Estimated by a model fitted to DFT

Q: What does surrogate r2SCAN give for N_Si with a neighbouring V_Si with charge 0 in SiC (4H)?
A: The diffusion barrier is 6.57 eV.